Neural-network predictions for known or invented materials (not first-principles results):

Calculations on Ra2P2S6 (space group P21/c) with ML-r²SCAN+rVV10 (remark: without LO-TO splitting) yield a highest phonon wavenumber at q = 0 (without LO–TO splitting) of 608 cm⁻¹.
With ML-r²SCAN+rVV10, we obtain for amorphous germanium-tellurium-selenium (40 at.% Ge, 13 at.% Te and 47 at.% Se) (remark: a learned potential made the glass) a ΔEf of -0.12 eV/atom.
Calculations on TlRhSe₂S (space group Cc, monoclinic) with ML-HSE06 yield an estimated energy band gap of 0.76 eV.
Calculations on amorphous N55C27P18 oxide with ML-r²SCAN+rVV10 (remark: a learned potential made the glass) yield a gravimetric density of 3.12 g/cm3.